YbB₆ (No. 221) by ML-r²SCAN → mean linear CTE at 300 K 5.5 ppm/°C
NaTlTa₂O₆ (No. 62), W dopant on a Ta site (WTa) by ML-DD-RSH-CAM (remark: further charges may be stable) → (+/0) thermodynamic transition level above the valence band edge 2.77 eV
tetragonal BaZrN₂(001) covered by hexagonal Sr(0001), fit 2 by ML-r²SCAN+rVV10 with HSE06 band edges (remark: this method failed a lab check) → electron Schottky barrier 0.23 eV
ZnAl₂Se₄ (No. 6) by ML-r²SCAN and r²SCAN+rVV10 → high-frequency dielectric constant 5.71
Sr₃CoRuO₆ (No. 15) by ML-r²SCAN+U → predicted band gap 0.66 eV
orthorhombic perovskite NdScO₃(100)/monoclinic Nb₂O₅(100) junction by ML-r²SCAN+rVV10 with HSE06 band edges (remark: 4f levels left out) → valence-band edge of NdScO₃ above that of Nb₂O₅ 0.19 eV
MgAl₂O₄(001) with a V(110) overlayer by ML-r²SCAN+rVV10 (remark: this method failed a lab check) → W_sep 1.23 J/m^2
tetragonal Ba₃SiO₅(110) covered by trigonal TiSe₂(0001) by ML-r²SCAN+rVV10 with HSE06 band edges (remark: this method failed a lab check) → electron Schottky barrier 3.75 eV
Mg2Y on 6H-SiC(0001) by ML-r²SCAN → interfacial energy per unit area (γ_int) 0.99 J/m^2
Cs2P3 (Fmmm), (010) surface by an ML model of the study of adsorption in HSE06 (starting from r²SCAN+rVV10's structures) → ΔE_ads(CO) at the HSE06 level -0.14 eV
Fe₂Pt₅Ge (010) (No. 55) by ML-r²SCAN → work function φ 4.97 eV
Pd(NO₃)₂ (No. 14), at T = 300 K by ML-r²SCAN+rVV10 → lattice contribution to thermal conductivity in the isotopically pure limit 2.72 W m⁻¹ K⁻¹
R-3m Pt2Te3(0001) on R-3m KErTe2(10-14) by ML-r²SCAN+rVV10 with HSE06 band edges (remark: this method failed a lab check; 4f levels left out) → electron Schottky barrier 1.37 eV
amorphous Sc0.9Ca0.1O1.45 on Si by ML-r²SCAN with hybrid band edges (remark: a learned potential made the glass; this method failed a lab check) → electron barrier height 1.62 eV
SrRhZn₆ (No. 194) by ML-r²SCAN → predicted band gap 0.00 eV
CoGeSe₂S (No. 1) by ML-r²SCAN → predicted band gap 0.76 eV